Task: estimate the ML-r2SCAN+rVV10 result for Pd3S5Se4Te3Zr3 in P2_1/m, #11.
Answer: bulk modulus K 37 GPa

Task: estimate the ML-HSE06 with spin-orbit coupling where it matters, averaged at 300 K, over all directions result for ZnPSbTe in R3m.
Answer: direction-averaged hole mass from HSE06 0.29 m_e

Q: What does ML-r2SCAN+U give for Cr2GaNbO12Te2 in C2, #5?
A: The effective hole mass is 7 m_e.

Q: What does ML-r2SCAN with hybrid band edges give for an a-Pr0.8P0.2O1.7 gate dielectric on AlGaAs2 (remark: a learned potential made the glass; this method failed a lab check; 4f levels left out)?
A: The CBO (Pr0.8P0.2O1.7 relative to AlGaAs2) is 1.7 eV.

Task: estimate the ML-r2SCAN+rVV10 result for the Td-MoTe2/single-layer GaSe contact.
Answer: energy per unit area to separate the interface into unrelaxed slabs 0.2 J m⁻²

Q: What does ML-r2SCAN+rVV10 with HSE06 band edges give for a Mg dopant on an Al site in ordered In0.5Al0.5Sb in I-42d, #122 (at the allowed chemical potentials that minimize its formation energy) (remark: further charges may be stable)?
A: The formation energy with the Fermi level at midgap is 0.1 eV.

Task: estimate the ML-r²SCAN result for Mn6PtSi in P4/mmm, #123.
Answer: bulk modulus K 109 GPa

Q: What does ML-r2SCAN+rVV10 give for Se2TeZn3 in Cmcm, #63?
A: The bulk modulus K is 56 GPa.

Q: What does an ML model of the study of a defect (r2SCAN, against HSE06's band edges) give for Y on Zr's site in Zr3O3N2 in Cmcm (remark: further charges may be stable)?
A: The formation energy of the defect with the Fermi level at mid-gap, under growth conditions that favour it is 1.4 eV.

Task: estimate the ML-HSE result for a Co dopant on a S site in KS8Sc5 in C2/m, #12 (remark: further charges may be stable).
Answer: (+1/0) donor level above the valence band 1.6 eV

Task: estimate the ML-r2SCAN+rVV10 result for 33.3Al2O3·52ZrO2·14.7SiO2 glass (remark: a learned potential made the glass).
Answer: elastic modulus 135 GPa

Task: estimate the ML-r²SCAN result for Ba4HgO5 in P4/nmm, #129.
Answer: shear modulus μ 27 GPa